ML-r2SCAN meta-GGA gives tetragonal ZnRh$_{3}$Mg$_{4}$ in I4/mmm a mean imaginary part of the interband dielectric function from 800 to 2500 nm of 41.

ML-r2SCAN+rVV10 gives Bi3TeSe2 in P-3m1 a mean imaginary part of the interband dielectric function from 800 to 2500 nm of 13.

ML-r2SCAN meta-GGA gives Mg7VPt2 in P4/nmm a mean imaginary part of the interband dielectric function from 800 to 2500 nm of 45.

ML-r2SCAN meta-GGA predicts that tetragonal Au$_{3}$MgCa$_{2}$Ge$_{4}$ in P$\bar{4}$m2 has a mean imaginary part of the interband dielectric function from 800 to 2500 nm of 30.

ML-r2SCAN meta-GGA gives CoPdSn4 in P4/mmm a mean imaginary part of the interband dielectric function from 800 to 2500 nm of 26.

ML-r2SCAN+rVV10 predicts that cubic Ba$_{8}$AgTe$_{4}$PtRh$_{5}$ in Fd$\bar{3}$m has a mean imaginary part of the interband dielectric function from 800 to 2500 nm of 10.

ML-r2SCAN meta-GGA predicts that trigonal SnPd$_{2}$S$_{3}$ in P$\bar{3}$m1 has a mean imaginary part of the interband dielectric function from 800 to 2500 nm of 28.

ML-r2SCAN meta-GGA gives Ga7Co8Ge9 in P4/mmm a mean imaginary part of the interband dielectric function from 800 to 2500 nm of 26.

ML-r2SCAN meta-GGA gives hexagonal Al$_{3}$NiSc$_{2}$ in P6$_{3}$/mmc a mean imaginary part of the interband dielectric function from 800 to 2500 nm of 36.

ML-r2SCAN meta-GGA predicts that TiN in I41md has a mean imaginary part of the interband dielectric function from 800 to 2500 nm of 28.

ML-r2SCAN meta-GGA predicts that tetragonal Cu$_{3}$ZnTa$_{2}$Te$_{4}$S$_{4}$ in I$\bar{4}$2m has a mean imaginary part of the interband dielectric function from 800 to 2500 nm of 2.

ML-r2SCAN meta-GGA predicts that rhombohedral RhCuIn$_{6}$Ca$_{4}$ in R3m has a mean imaginary part of the interband dielectric function from 800 to 2500 nm of 39.

ML-r2SCAN meta-GGA predicts that cubic Pa$_{3}$Se$_{4}$ in I$\bar{4}$3d has a mean imaginary part of the interband dielectric function from 800 to 2500 nm of 20.

ML-r2SCAN meta-GGA gives Sr15Mn4Fe8Cu12 in C2/c a mean imaginary part of the interband dielectric function from 800 to 2500 nm of 32.

ML-r2SCAN meta-GGA gives YZrMg6 in P4/mmm a mean imaginary part of the interband dielectric function from 800 to 2500 nm of 33.

ML-r2SCAN meta-GGA predicts that monoclinic Mo$_{2}$TiScC$_{4}$ in P2/m has a mean imaginary part of the interband dielectric function from 800 to 2500 nm of 27.

ML-r2SCAN meta-GGA gives In6FeIr in P4/mmm a mean imaginary part of the interband dielectric function from 800 to 2500 nm of 42.

ML-r2SCAN meta-GGA gives hexagonal Sr$_{6}$CoTePt$_{7}$Au$_{3}$ in P6$_{3}$/mmc a mean imaginary part of the interband dielectric function from 800 to 2500 nm of 26.

ML-r2SCAN meta-GGA gives trigonal SnAl$_{2}$Hf$_{2}$Si in P$\bar{3}$m1 a mean imaginary part of the interband dielectric function from 800 to 2500 nm of 37.

ML-r2SCAN meta-GGA predicts that cubic VPa$_{3}$Ba$_{4}$O$_{12}$ in Im$\bar{3}$m has a mean imaginary part of the interband dielectric function from 800 to 2500 nm of 1.

ML-r2SCAN meta-GGA predicts that tetragonal MoTi$_{6}$Nb in P4/mmm has a mean imaginary part of the interband dielectric function from 800 to 2500 nm of 45.

ML-r2SCAN+rVV10 gives orthorhombic La$_{4}$Sb$_{3}$F in Cmmm a mean imaginary part of the interband dielectric function from 800 to 2500 nm of 7.

ML-r2SCAN meta-GGA predicts that Er2RuAl in P4/mmm has a mean imaginary part of the interband dielectric function from 800 to 2500 nm of 18.

ML-r2SCAN meta-GGA predicts that orthorhombic Hf$_{8}$Ge$_{2}$SbTe$_{5}$As in Pmm2 has a mean imaginary part of the interband dielectric function from 800 to 2500 nm of 18.